Calculated results with some random noise added

Calculations on Zn-vacancy-assisted migration of Zn-site Na in wurtzite ZnO in #186 (3- charge state) with approximate HSE06 (remark: The guest and the vacancy have formal charges of one sign, so they may repel, and be kept together only by the definition) yield a (0 0 1) in-plane migration barrier of 1.27 eV.
With approximate HSE06, we obtain for B-vacancy-assisted migration of B-site Sn in zinc blende BN in #216 (2- charge state) a migration barrier for 3D diffusion of 4.82 eV.
With approximate r2SCAN, we obtain for Fe diffusing interstitially in bulk 2H-WSe2 in #194 (1+ charge state, unpaired electrons: 3) a (0 0 1) in-plane migration barrier of 0.14 eV.
Calculations on Ta-vacancy-assisted migration of Ta-site W in rock salt TaC in #225 with approximate r2SCAN yield a migration barrier for 3D diffusion of 4.81 eV.
Calculations on Sn migration by the interstitial mechanism in InGaAs2 in P-4m2 (ordered zinc-blende, charge +2) with approximate HSE06 (remark: In r2SCAN a form with the displaced host atom further from the guest, or the host further rearranged, lies up to 0.1 eV below the lowest compact form) yield a (0 0 1) in-plane migration barrier of 0.74 eV.